Surrogate-model predictions

Crystal & Theory & Remark & Work of separation W$_{sep}$ [J/m2] \\
\hline
monoclinic Al$_2$O$_3$(100) grown on B3 AlSb(110) & estimated r2SCAN+rVV10 & - & 0.22 \\
rhombohedral PdCoO$_2$(01$\bar{1}$5) grown on face-centered cubic Al(111) & estimated r2SCAN+rVV10 & - & 3.95 \\
hexagonal Sc$_5$Ge$_3$(0001) grown on cubic AgBr(100) & estimated r2SCAN+rVV10 & this method failed a lab check: work of separation & 2.03 \\
Fd-3m HfMo2(111) on Pmmn RuB2(100) & estimated r2SCAN+rVV10 & - & 5.62 \\
cubic YSe(100) grown on cubic PbS(100) & estimated r2SCAN+rVV10 & this method failed a lab check: work of separation & 1.14 \\
cubic LiBr(100) grown on rhombohedral RbHoS$_2$(11$\bar{2}$0) & estimated r2SCAN+rVV10 & - & 0.39 \\
orthorhombic Ir$_2$Si(010) grown on face-centered cubic Pt(111) & estimated r2SCAN+rVV10 & - & 4.13 \\
I-42d MgSiAs2(001) on I-42m Cu2CdSiTe4(001) & estimated r2SCAN+rVV10 & - & 0.75 \\